The following values are all machine-learning estimates of the named functional's results, rather than calculations or measurements. Some random noise has been added.

With exchange and correlation described by ML-predicted HSE06, the binding energy (cost of moving the two defects far apart, all species neutral) for a complex of the P_Ge substitutional defect and Bi substituting for O at nearest-neighbour separation in quartz-type GeO2 is 1.6 eV.
The ML-predicted HSE06 data give the association energy (energy released on pairing, with all species neutral) for a vacant As site paired with Br at a site normally held by As at nearest-neighbour distance in AlAs (F-43m) as 1.6 eV.
For the nearest-neighbour configuration of Ag substituting for In and Y substituting for In in bixbyite In2O3 (remark: all defects neutral), the defect-defect binding energy at the ML-predicted HSE06 level of theory is 0.1 eV.
For a single Cu atom replacing Zr as a nearest neighbour of the Hf vacancy in HfZrO4, the ML-predicted HSE06 pair binding energy (energy of the isolated neutral defects minus that of the neutral pair) is 0.1 eV.
Entry for the nearest-neighbour configuration of one Zn atom in place of a host W atom and the Sb_W substitutional defect in monolayer WS2: ML-predicted HSE06 defect-pair binding energy (all species neutral, positive for attraction) = about 1.5 eV.
We consider the first-neighbour pair formed by interstitial Ru and the vanadium interstitial in InP (F-43m), for which the ML-predicted HSE06 neutral binding energy (referenced to the two isolated neutral defects, positive if pairing is favoured) is 2.20 eV.
Here the pairwise binding energy for Si2N2O (Cmc21) containing a single W interstitial and the P-on-O substitution as nearest neighbours (remark: all defects neutral) is given by ML-predicted HSE06 as 4.59 eV.
Note that the ML-predicted HSE06 binding energy (energy released when two neutral defects form a neutral pair) for a complex of Cr at a site normally held by Si and the N vacancy at nearest-neighbour separation in β-Si3N4 is 3.73 eV.
Method: ML-predicted HSE06; property: defect-pair binding energy (all species neutral, positive for attraction); structure: the O_i defect with the Nb_i defect as its nearest neighbour in Y2O3 (Ia-3); value: 5.72 eV.
The ML-predicted HSE06 functional places the defect binding energy (pair and separate parts all uncharged, positive means bound) for one Sb atom in place of a host Al atom and an extra Au atom between lattice sites in adjacent positions in the α-Al2O3 lattice at 3.76 eV.
System: the As-on-Te substitution next to the As-on-Te substitution in CdTe (F-43m); functional: ML-predicted HSE06; pair binding energy (energy of the isolated neutral defects minus that of the neutral pair): 0.12 eV.
This section concerns a single F interstitial with a single Cd atom replacing N as its nearest neighbour in Si2N2O, whose binding energy (separated minus paired, all defects neutral) in ML-predicted HSE06 is 3.39 eV.
What does ML-predicted HSE06 give for the binding energy (energy released when two neutral defects form a neutral pair) of a defect pair in zinc-blende GaAs with Hf at a site normally held by Ga next to the Ag_i defect? 1.03 eV.
At the ML-predicted HSE06 level, the pair stabilization energy (energy saved by combining two neutral defects into a neutral complex) for the first-neighbour pair formed by the Sr_Sn substitutional defect and the Ag_i defect in SnO2 (P42/mnm) is 3.5 eV.
For the As-on-Zr substitution adjacent to the O monovacancy in monoclinic ZrO2, we find the ML-predicted HSE06 complex binding energy (sum of the two neutral formation energies minus that of the neutral pair) to be 1.8 eV.
Next is a vacant Si site adjacent to Mn occupying one Hf site in HfSiO4 (I41/amd) (remark: all defects neutral), where ML-predicted HSE06 puts the pairwise binding energy at 2.3 eV.
Evaluating the binding energy (separated minus paired, all defects neutral) for a defect pair in hexagonal La2O3 with the O vacancy next to substitutional vanadium on the La site with ML-predicted HSE06 gives 0.2 eV.
